Machine-learning estimates, not calculations

Compound  Space group  System  Functional  Remark  Result
silicon  -  B_Si-Be_i complex  ML-predicted HSE06  -  binding energy of the pair in charge state +1 1.04 eV
monoclinic HfO2  P21/c  Br at an O site paired with a Li interstitial  ML-estimated HSE06  -  charge-conserving binding energy for Br_O(+3) + Li_i(+1) → Br_O–Li_i(+4) -0.35 eV
ZB InP  -  K_In substitutional defect directly beside substitutional La on the In site  estimated HSE06  -  binding energy (positive if they attract) (K_In(-1) + La_In(0) → K_In–La_In(-1)) 0.04 eV
In2O3  Ia-3  Ti migration by the interstitial mechanism, bixbyite, charge +3  estimated r2SCAN  -  hopping barrier for long-range diffusion 1.48 eV
h-BN  P63/mmc  complex of Mg at a B site and a C_i interstitial  ML-estimated HSE06  -  binding energy (positive if they attract) (Mg_B(-1) + C_i(+1) → Mg_B–C_i(0)) 2.56 eV
diamond  -  Fe_int in the +2 charge state  ML-estimated r2SCAN  -  long-range migration barrier 2.76 eV
4H-SiC  -  complex of a Pt atom occupying a Si site and a Li_i interstitial  estimated HSE06  shallow levels aren't counted  +1/0 level relative to the VBM 0.86 eV
monoclinic ZrO2  -  nearest-neighbour configuration of Ba at a site normally held by Zr and substitutional Ni on the Zr site  estimated HSE06  shallow levels aren't counted  position of the -2/-4 level above the VBM 2.35 eV
zinc-blende ZnS  -  1NN complex of F occupying one S site with Co at an interstitial site  estimated HSE06  shallow levels aren't counted  E(0/-1) − E_VBM 3.36 eV
theta-Al2O3  C2/m  complex of the V_Al defect and the Cr_i defect at nearest-neighbour separation  surrogate HSE06  -  binding energy (positive if they attract) (v_Al(-1) + Cr_i(+2) → v_Al–Cr_i(+1)) 4.33 eV
zinc-blende AlAs  -  1NN complex of C at a site normally held by As with the Na-on-Al substitution  surrogate HSE06  shallow levels aren't counted  (-2/-3) level measured from the valence band maximum 1.36 eV
tungstenite (WS2)  P63/mmc  nearest-neighbor pair of O replacing a S atom and a Lu atom occupying a W site  ML-estimated HSE06  -  complex binding energy with E_F at the valence band's top 0.66 eV
beta-Ga2O3  C2/m  Zr in place of one Ga atom beside Nb replacing a Ga atom  estimated HSE06  -  binding energy (positive if they attract) (Fermi level at the conduction band's bottom) 0.15 eV
2H-WSe2  -  single Ag atom replacing W paired with the Nb-on-W substitution at nearest-neighbour distance  ML-predicted HSE06  shallow levels aren't counted  transition level above valence band (-2/-3) 1.34 eV
wurtzite ZnO  -  N on O's site next to S on O's site  ML-HSE06  shallow levels aren't counted  transition level above valence band (0/-1) 1.61 eV
zinc-blende GaP  -  vacancy of P next to interstitial Li  surrogate HSE06  shallow levels aren't counted  transition level above valence band (0/-2) 1.58 eV